Estimated by a model fitted to DFT

1. SrBi2Ta2O9(100) on top of LiF(100): ML-estimated r²SCAN+rVV10 work of separation 0.6 J/m²
2. Os(0001)/IrO2(100): ML-estimated r²SCAN+rVV10 (remark: this method has passed no lab check, and failed one on pairs that react) work of separation 3.24 J/m²